Estimates for ideal, clean interfaces

| formula | theory | remark | result |
|---|---|---|---|
| TiN(001) on CeO2(110) (fluorite structure) | ML-estimated r2SCAN+rVV10 | this method failed a lab check: a work of adhesion's change between two substrates | interface separation energy 1.99 J/m2 |
| hexagonal WN(10-10) grown on α2-Ti<sub>3</sub>Al(20-21) | ML-estimated r2SCAN+rVV10 | - | work of separation per unit area 4.34 J/m2 |
| P4/nmm NdOBr(001) on I41/amd Mg2NF(100) | ML-estimated r2SCAN+rVV10 | - | work of separation per unit area 0.33 J/m2 |
| CsCl-type HoHg(100) grown on rhombohedral MoB<sub>2</sub>(10-14) | ML-estimated r2SCAN+rVV10 | - | work of separation per unit area 3.29 J/m2 |
| tetragonal Ga<sub>2</sub>Te<sub>5</sub>(101) grown on pyrochlore La<sub>2</sub>Zr<sub>2</sub>O<sub>7</sub>(110) | ML-estimated r2SCAN+rVV10 | - | work of separation per unit area 0.51 J/m2 |
| V(110) on Ni2B(101) (CuAl2 structure) | ML-estimated r2SCAN+rVV10 | this method has passed no lab check, and failed one on pairs that react | interface separation energy 5.28 J/m2 |
| cubic BaSe(100) grown on rhombohedral RbSmO<sub>2</sub>(10-14) | ML-estimated r2SCAN+rVV10 | - | work of separation per unit area 0.42 J/m2 |
| trigonal BaZnO<sub>2</sub>(01-12) grown on tetragonal Ba<sub>2</sub>ZrO<sub>4</sub>(001) | ML-estimated r2SCAN+rVV10 | - | work of separation per unit area 0.79 J/m2 |
| P4/mmm TiAlN2(001) [rock salt (100)] on Fm-3m Yb(100) | ML-estimated r2SCAN+rVV10 | - | work of separation per unit area 1.43 J/m2 |
| hexagonal TiB<sub>2</sub>(10-11) grown on bcc K(110) | ML-estimated r2SCAN+rVV10 | - | work of separation per unit area 1.07 J/m2 |
| cubic PdCu<sub>3</sub>(111) grown on hcp Os(10-11) | ML-estimated r2SCAN+rVV10 | - | work of separation per unit area 4.43 J/m2 |
| cubic PbS(100) grown on tetragonal BaHfN<sub>2</sub>(001) | ML-estimated r2SCAN+rVV10 | - | work of separation per unit area 0.98 J/m2 |